Task: estimate the ML-r2SCAN+rVV10 with HSE06 band edges result for an indium-on-strontium substitution (In_{Sr}) in SrHgTe2 (I4/mcm) (remark: further charges may be stable).
Answer: ε(+/0) − E_v 0.52 eV

Q: What does ML-r2SCAN+rVV10 with HSE06 band edges give for the CuAu(101)–ZrO2(101) (tetragonal zirconia type) interface?
A: The electron injection barrier is 1.83 eV.

Task: estimate the ML-r2SCAN+rVV10 result for Ba2Sr7LiMg3Sn3Pd4 (P3m1).
Answer: bulk modulus B 29.7 GPa

Task: estimate the ML-HSE06 with spin–orbit coupling result for In0.0625Al0.4375Ga0.5Sb/HgxCd1−xSe (x = 0.4375) grown on InP(001) (remark: this method failed a lab check).
Answer: barrier height for holes going from In0.0625Al0.4375Ga0.5Sb to Hg0.4375Cd0.5625Se 1.06 eV

Task: estimate the ML-r2SCAN+rVV10 with HSE06 band edges result for the NiSi(011)/CoAsS(010) interface (remark: this method failed a lab check).
Answer: electron injection barrier 0.77 eV

Task: estimate the ML-r2SCAN result for a crystalline Cr3Hf gate electrode on amorphous Al2O3, with 7 interfacial O atoms per nm² (remark: a learned potential made the glass; this method failed a lab check).
Answer: WF_eff 3.94 eV

Task: estimate the ML-r2SCAN with HSE06's shift result for amorphous Sr77Si19Al4 oxynitride with 55% N (remark: a learned potential made the glass; this method failed a lab check).
Answer: predicted E_Tauc 2.69 eV

Q: What does ML-r2SCAN give for Pb2SnOF6 (Cc) (300 K)?
A: The phonon thermal conductivity of the isotopically pure crystal is 0.73 W m-1 K-1.

Task: estimate the ML-r2SCAN+rVV10 result for La6Co2Pt (P-31m).
Answer: E_f -0.24 eV atom⁻¹

Q: What does ML-HSE06 with spin–orbit coupling give for In0.0625Al0.6875Ga0.25Sb/InxAl1−xAs (x = 0.875) grown on CdSe0.6875Te0.3125(110) (remark: this method failed a lab check)?
A: The barrier height for electrons going from In0.0625Al0.6875Ga0.25Sb to In0.875Al0.125As is -1.43 eV.

Q: What does ML-DD-RSH-CAM give for Zr on Ho's site in HoCuS2 (Pnma) (remark: further charges may be stable; 4f levels left out)?
A: The acceptor ionization energy (0/-) is 2.91 eV.

Q: What does ML-r2SCAN+rVV10 give for the Pd(111)–rock salt-structured TiC(110) interface (remark: this method failed a lab check)?
A: The work of separation is 4.56 J/m2.

Q: What does ML-r2SCAN+rVV10 with HSE06 band edges give for the Pd(111)–rutile-structured MgF2(101) interface?
A: The electron injection barrier is 3.94 eV.

Q: What does ML-r2SCAN give for a (121) slab of ScFe4Si2 (Pnnm)?
A: The WF is 4.27 eV.

Task: estimate the ML-r2SCAN+rVV10 with HSE06 band edges result for Pm-3m Ti3AlN(100) on Pnma SrCaSn(001) (remark: this method failed a lab check).
Answer: electron injection barrier 0.42 eV

Q: What does ML-PBEsol give for a (11-22) slab of Zr5GaSi3 (P6_3/mcm)?
A: The WF is 3.86 eV.

Q: What does ML-DD-RSH-CAM give for a cobalt-on-zirconium substitution (Co_{Zr}) in CaZrV2O8 (I-4m2) (remark: further charges may be stable)?
A: The ε(+/0) − E_v is 0.64 eV.

Task: estimate the ML-r2SCAN result for NaMo2O5 (P4/mbm).
Answer: intrinsic resistivity at 300 K 21.7 μΩ cm

Q: What does ML-r2SCAN give for the (10-14) surface of Zn2Th5N3 (R-3m)?
A: The surface formation energy is 1.08 J/m2.

Task: estimate the ML-r2SCAN result for CaPd2GeSi (I4mm).
Answer: unscreened plasma frequency 5.52 eV

Task: estimate the ML-r2SCAN+rVV10 result for Dy4MnSe2 (Cmcm).
Answer: modulus of elasticity in shear 36.3 GPa

Task: estimate the ML-r2SCAN result for Sr2V2O7 (P-1).
Answer: high-frequency dielectric constant 3.49

Task: estimate the ML-r2SCAN+rVV10 result for amorphous Ge19Se73Te8 (remark: a learned potential made the glass).
Answer: E 13.5 GPa

Q: What does ML-r2SCAN+rVV10 give for 1L MoSSe (Se side down) contacted by Ir(111)?
A: The work of adhesion W_adh for rigid separation is 1.17 J/m2.

Task: estimate the ML-r2SCAN+rVV10 result for P-3m1 MgI2(01-11) on Fm-3m BaO(100) (remark: this method failed a lab check).
Answer: work of separation 0.39 J/m2

Task: estimate the ML-r2SCAN with HSE06 band edges result for Y5Ge3 on H-terminated diamond(001) (remark: this method failed a lab check).
Answer: electron injection barrier 3.71 eV

Task: estimate the ML-HSE06 result for a (20-1) slab of Y2HfZn2RuS4O7 (C2/m) (from the bulk band edges).
Answer: E_vac − E_VBM 5.87 eV

Task: estimate the ML-HSE06 with spin–orbit coupling result for MgxZn1−xO (x = 0.125)/In0.1875Al0.375Ga0.4375N grown on GaN(0001) (remark: this method failed a lab check).
Answer: barrier height for electrons going from Mg0.125Zn0.875O to In0.1875Al0.375Ga0.4375N 0.08 eV

Q: What does ML-r2SCAN give for the IrSn2/AlAs(001) interface?
A: The specific interface energy γ_i is 1.00 J/m2.

Q: What does ML-r2SCAN give for Sr2Cu3P (Pmm2)?
A: The predicted band gap is 0.00 eV.

Q: What does ML-r2SCAN+rVV10 give for melt-quenched amorphous Ge36Sb23Te16Se25 (at.%) (remark: a learned potential made the glass)?
A: The density ρ is 5.36 g/cc.

Q: What does ML-r2SCAN+rVV10 give for monolayer WSSe (Se side down) on Ta(111)?
A: The work of adhesion W_adh for rigid separation is 1.20 J/m2.